At the ML-r2SCAN with HSE06 band edges level, AgZn on diamond(001) (remark: this method failed a lab check) shows an n-type Schottky barrier of 4.60 eV.
At the ML-r2SCAN with HSE06 band edges level, the Pd2B/O-terminated diamond(001) interface (remark: this method failed a lab check) shows an n-type Schottky barrier of 2.85 eV.
At the ML-r2SCAN with HSE06 band edges level, the TiSi/H-terminated diamond(001) interface (remark: this method failed a lab check) shows an n-type Schottky barrier of 4.84 eV.
At the ML-r2SCAN with HSE06 band edges level, the Cr3Si/4H-SiC(000-1) interface (remark: this method failed a lab check) shows an n-type Schottky barrier of 1.34 eV.